Values estimated by a neural network for known or invented materials.

ML-r2SCAN+rVV10 run on monoclinic SrFe₂Bi₂ (1 0 0) surface [#11] finished: WF = 3.71 eV
ML-r²SCAN run on hexagonal RhPd₂Zn₃Sr₃ [#189] finished: heat of formation = -0.50 eV per atom
an ML model of a dielectric-dependent hybrid + SOC run on Ba₀.₅Sr₀.₅Zr₀.₂₅Sn₀.₇₅O₃/SrHf₀.₅Sn₀.₅O₃ heterostructure, coherently strained to (001)-oriented KNbO₃ (remark: this method failed a lab check) finished: conduction band discontinuity ΔEc (positive if higher in SrHf₀.₅Sn₀.₅O₃) = 1.59 eV
ML-HSE06 on a learned potential's paths run on CdP4 [P21/c], Cd migration by the interstitial mechanism, charge: 2, path: the easiest finished: barrier height for migration = 0.43 eV
ML-r²SCAN run on Ni8ZnP2 [P-1] finished: estimated band gap Eg = 0.00 eV
ML-r2SCAN with hybrid band edges run on amorphous Ga0.9Ti0.1O1.13N0.28 on 4H-SiC (remark: a learned potential made the glass; this method failed a lab check) finished: conduction band discontinuity ΔEc (positive if higher in Ga₀.₉Ti₀.₁O₁.₁₃N₀.₂₈) = -0.92 eV
ML-HSE06 run on FrIn3S5 [P2/m] (remark: without LO-TO splitting) finished: highest-frequency Γ mode without LO–TO splitting = 355 cm⁻¹
ML-r2SCAN+rVV10 run on amorphous Ga₀.₆₇Hf₀.₃₃OxNy (N/(N+O) = 0.3) (remark: a learned potential made the glass) finished: modulus of elasticity in tension = 133 GPa
ML-r²SCAN run on monoclinic Ba₃Pt₂In₄ [#12] finished: shear elastic modulus = 15.5 GPa
ML-r²SCAN run on rhombohedral Li₆Pb₃P₄S₁₆ [#160] (remark: without LO-TO splitting) finished: highest-frequency Γ mode without LO–TO splitting = 581 cm⁻¹
ML-r2SCAN+rVV10 run on Au(111) on GaPO4(01−12) (berlinite structure) (remark: this method failed a lab check) finished: work of separation W_sep = 0.53 J/m²
ML-r2SCAN+rVV10 run on hexagonal MgMn₈SnS₁₀ (0001) surface [#186] finished: surface energy γ = 0.57 J/m²
ML-r²SCAN run on V₃Pd–CdS(10-10) interface finished: energy per unit interface area = 0.46 J/m²
ML-r2SCAN with HSE06 band edges run on orthorhombic Lu₂ZrO₅ [#63], Nb substitutional on Zr (NbZr) (remark: further charges may be stable) finished: (0/+) charge transition level above the VBM = 4.08 eV
ML-r2SCAN+rVV10 with HSE06 band edges run on monoclinic Li₅ZnPSe₆ [#14], Zn interstitial (Znᵢ) (remark: further charges may be stable) finished: (0/+) charge transition level above the VBM = 1.34 eV
ML-GW (G0W0@r2SCAN) run on KZnBiSe3 [Cm] finished: estimated band gap Eg = 1.95 eV
ML-r²SCAN run on Ni₃Au gate on amorphous SiO₂ (remark: a learned potential made the glass) finished: W_sep (unrelaxed) = 0.29 J/m²
ML-r2SCAN with HSE06's shift run on amorphous Al₀.₆Hf₀.₂₈Si₀.₁₂OxNy (N/(N+O) = 0.95) (remark: a learned potential made the glass; this method failed a lab check) finished: estimated optical gap E_opt from Tauc extrapolation = 3.54 eV
ML-r²SCAN run on tetragonal SrHgBi₂ (1 1 2) surface [#139] finished: surface energy γ = 0.43 J/m²
ML-r²SCAN run on rhombohedral Mg₄ZrNb₃N₈ [#166] finished: shear elastic modulus = 157 GPa
ML-HSE06 run on orthorhombic RbLaCdS₃ [#63] finished: high-frequency dielectric constant = 4.30
ML-r²SCAN run on cubic Hf₃ThFe₄ (1 1 0) surface [#229] finished: surface energy γ = 1.71 J/m²
ML-HSE06 run on monoclinic CuCdAlS₃ [#8] finished: high-frequency dielectric constant = 5.40
ML-HSE06 run on monoclinic C₄H₁₀I₄Ge₂Te [#4] finished: estimated band gap Eg = 2.47 eV
ML-r2SCAN with HSE06 band edges run on cubic ZnAl₂O₄ [#227], N substitutional on O (NO), at the defect's most favorable μ limit (remark: further charges may be stable) finished: defect formation energy at mid-gap = 2.51 eV
ML-r²SCAN run on trigonal SrMgCa₂Ga₂ [#164] finished: shear elastic modulus = 20.2 GPa
ML-r²SCAN run on monoclinic ZnB₂S₄O₁₆ (1 0 2) surface [#4], from the bulk band edges finished: E_vac − E_VBM = 9.72 eV
ML-r²SCAN run on monoclinic Ba₆IrGa (1 0 -2) surface [#6] finished: ΔE_H₂O* (r2SCAN) = -0.73 eV
ML-r2SCAN+rVV10 with HSE06 band edges run on Pd₂Ge(10-10) (P-62m)/Mg₃P₂(110) (Ia-3) Schottky contact (remark: this method failed a lab check) finished: ΦBn = 0.66 eV
ML-r2SCAN+U run on NiSI4·H2I [C2/c], at 300 K finished: isotopically pure κph = 0.58 W/(m·K)
an ML model of a dielectric-dependent hybrid + SOC run on SrSn₀.₇₅Ge₀.₂₅O₃/SrTiO₃ heterostructure, coherently strained to (001)-oriented SrTiO₃ (remark: this method failed a lab check) finished: valence band discontinuity ΔEv (positive if higher in SrSn₀.₇₅Ge₀.₂₅O₃) = -0.83 eV
ML-r²SCAN run on CoNb4Se8 [P63/mmc] finished: heat of formation = -0.96 eV per atom